Estimates for ideal, clean interfaces

## rock salt-type sodium fluoride (110) covered by nickel(111)
ML-predicted r2SCAN+rVV10 results
remark: this method failed a lab check: a work of adhesion's change between two substrates
ideal work of separation (W_sep): 0.6 J m⁻²

## cubic CoGa(110)/α-CaF2(110) junction
ML-predicted r2SCAN+rVV10 results
remark: this method failed a lab check: work of separation
separation work: 0.61 J m⁻²

## Pm-3m RuAl(100) on R-3m RbSmS2(0001)
ML-predicted r2SCAN+rVV10 results
remark: this method failed a lab check: work of separation
separation work: 0.63 J m⁻²

## hexagonal niobium diselenide (0001)/D019 trititanium aluminide (0001) junction
ML-predicted r2SCAN+rVV10 results
separation work: 2.74 J m⁻²

## orthorhombic Y3Ge5(010)/hexagonal niobium diboride (0001) junction
ML-predicted r2SCAN+rVV10 results
separation work: 3.38 J m⁻²

## hexagonal Zr5Ge3(0001)/face-centered cubic platinum(100) junction
ML-predicted r2SCAN+rVV10 results
separation work: 5.8 J m⁻²

## orthorhombic LaRh(001)/trigonal silicon nitride (10-10) junction
ML-predicted r2SCAN+rVV10 results
remark: this method failed a lab check: work of separation
separation work: 2.82 J m⁻²

## P4/nmm AgLaOS(001) on P42/mnm GeO2(100)
ML-predicted r2SCAN+rVV10 results
separation work: 0.59 J m⁻²

## trigonal hafnium ditelluride (0001)/trigonal tin diselenide (0001) junction
ML-predicted r2SCAN+rVV10 results
remark: this method failed a lab check: work of separation
separation work: 0.32 J m⁻²

## P6/mmm ScB2(10-11) on P-31m CdAs2O6(10-10)
ML-predicted r2SCAN+rVV10 results
remark: this method failed a lab check: work of separation
separation work: 4.21 J m⁻²

## Pm-3m TiTc(110) on Fm-3m TiN(100)
ML-predicted r2SCAN+rVV10 results
separation work: 2.79 J m⁻²

## trigonal tellurium(10-10)/trigonal AgScSe2(10-10) junction
ML-predicted r2SCAN+rVV10 results
separation work: 0.29 J m⁻²